Estimates, from a fitted model

# ML-estimated volume per atom [Å³]; ML-estimated elastic modulus E [GPa]; ML-estimated Debye temperature Θ_D [kelvin]; ML-estimated compression modulus [gigapascals]
Hf2Rb4OCl10 (Pbca): 29, 24, 170, 17.5
ZnSi14Mo7H10Cl4O2: 15.3, 90, 390, 58
ordered K0.5Rb1.5O: 24, 27, 190, 27.7
Cs9Be3Zn2H19: 20, 23, 190, 14.3
Ba2SiPdSeS4: 26, 46, 220, 38.8
Cr4Si4Pb4C4BrO28: 13.5, 74, 340, 57
CsRbW3O10: 15.8, 90, 270, 66
KH6O3ClN2: 11.3, 21, 300, 15.9
Rb3TlAu5: 29, 30, 120, 31.3
BeZnPdF8: 12.1, 57, 330, 32.7
Ba2SrMoN4: 19.4, 80, 280, 69
KBiAs2O7: 15.1, 68, 300, 45.8
RbB6H2OF6: 12.7, 18, 240, 12.7
ZrW3O8: 11.2, 250, 460, 231
InH5C5Br3Ge: 17.3, 13, 160, 9.7
Tl4MnBr6: 32, 21, 120, 20.1
AgCsTe: 37, 32, 140, 21.9
Fe6H2O17P4 (Cc): 11.0, 100, 470, 84
YbTeAs: 25, 77, 210, 58
Ba2InAlTe5 (Pnma): 36, 39, 170, 28.9
Rb2PtAl4N4: 15.2, 160, 420, 112
MnSbAg: 21, 55, 190, 53
ErCuW2BrO6: 14.5, 100, 280, 87
La21Cu8Sb7N12: 23, 100, 260, 75